Rough figures, taken from calculations and perturbed at random

[approximate HSE06] Y3Al5O12 (Ia-3d), Br migration by the interstitial mechanism, garnet, charge +1: long-range migration barrier (in all three dimensions) = 0.79 eV
[approximate HSE06] zinc-blende ZnSe, mobile interstitial Ge in the +2 charge state: migration enthalpy (in all three dimensions) = 0.59 eV
[approximate r2SCAN] rhombohedral YOF, diffusing Ca interstitials carrying total charge +2 (remark: In r2SCAN the search met a form with two or more host atoms on other elements' sites, 2.2 eV under the path's top): migration energy (in all three dimensions) = 3.5 eV
[approximate HSE06] TiO2 (P42/mnm), Co interstitial, q = +3, rutile (remark: 1 of the search's elastic bands or relaxations gave no result, which could hide a lower path; The test that the top is a first-order saddle didn't settle; At the highest saddle the closed shell isn't the lowest electronic state; If the spin changes on the way, to 2 unpaired electrons, the barrier in r2SCAN could be as low as 1.09 eV; If the spin changes on the way, to 2 unpaired electrons, the barrier in HSE06 could be as low as 0.88 eV; If the spin changes on the way, to 4 unpaired electrons, the barrier in r2SCAN in the smaller cell could be as low as 1.37 eV): migration energy (along [0 0 1]) = 2.49 eV
[approximate r2SCAN] GeO2, F interstitial with charge -1, α-quartz: migration enthalpy (along [0 0 1]) = 0.23 eV